Estimates, from a fitted model

For each compound: ML-estimated formation energy [eV/at.]; ML-estimated Vickers hardness [GPa]; ML-estimated Debye characteristic temperature [K]; ML-estimated thermal conductivity [W/(m K)]
BeCs2H4 = -0.35 1.51 190 1.7
AsAuO4 = -0.8 3.98 201 7.0
PbCa2S4 = -1.5 1.97 251 1.3
AgH2N = 0.08 1.33 217 2.1
La0.9Y0.1H3 = -0.61 4.79 400 3.5
Al1.84Cu0.16Nb = -0.42 8.0 500 15
LiSb = -0.44 1.40 217 6.8
VSn3 (I4/mmm) = -0.06 2.39 245 5.1